Machine-learning estimates for possibly hypothetical materials (not simulated directly)

Q: What does ML-r2SCAN meta-GGA give for As8AuIr2 (Immm, #71)?
A: The plasma frequency is 2.87 eV.

Q: What does ML-r2SCAN meta-GGA give for SrPt2 (Fd-3m)?
A: The plasma frequency is 4.41 eV.

Task: estimate the ML-r2SCAN+rVV10 result for MgCl2 (0001) on top of hexagonal ZnS (10-10) (remark: this method failed a lab check).
Answer: ideal work of separation (W_sep) 0.19 J/m2

Q: What does an ML model of a dielectric-dependent hybrid with spin–orbit coupling give for the β-(InxGa1−x)2O3 (x = 0.25)/β-AlGaO3 interface on a (001) β-Ga2O3 substrate (remark: this method failed a lab check)?
A: The valence band offset ΔE_v (positive if lower in β-AlGaO3) is 0.24 eV.